A fitted model's guesses for materials that may not exist.

| Compound | Space group | Theory | Abbe's number |
|---|---|---|---|
| KLi2BS3 | Pmmn | ML-r²SCAN+rVV10 shifted to the HSE06 gap | 22 |
| K2Li3TiGaO6 | I4mm | ML-r²SCAN shifted to the HSE06 gap | 40 |
| Rb2NiPu3O12 | R-3m | ML-r²SCAN shifted to the HSE06 gap + spin-orbit coupling | 7 |
| Cs2Al2O(AsO4)2 | P-1 | ML-r²SCAN shifted to the HSE06 gap | 60 |
| Fe2F7 | C2/c | ML-r²SCAN+U shifted to the HSE06 gap | 12 |
| Mo13H36C13Se2N4O4 | P2_1/c | ML-r²SCAN+rVV10 shifted to the HSE06 gap | 8 |
| Na7VN4 | P4_2/nmc | ML-r²SCAN shifted to the HSE06 gap | 8 |
| InFeSe4Cl2O12 | P2_1 | ML-r²SCAN+U shifted to the HSE06 gap | 19 |
| CsRbFe2SnO6 | C2/m | ML-r²SCAN shifted to the HSE06 gap | 26 |
| C12H15I2BrO2W | Cc | ML-r²SCAN+rVV10 shifted to the HSE06 gap | 11 |
| Na4PbTeO6 | P-1 | ML-r²SCAN+U shifted to the HSE06 gap | 22 |
| Ba6Gd2Te3O18 | P-3 | ML-r²SCAN shifted to the HSE06 gap | 44 |
| indium(III) chloride | R-3 | ML-r²SCAN+rVV10 shifted to the HSE06 gap | 34 |
| NaBaRhH6 | F-43m | ML-r²SCAN shifted to the HSE06 gap | 25 |
| K8Cr4UO18(ClO3)2 | P-1 | ML-r²SCAN shifted to the HSE06 gap | 22 |
| K2GeCl4F2 | I4/mmm | ML-r²SCAN shifted to the HSE06 gap | 46 |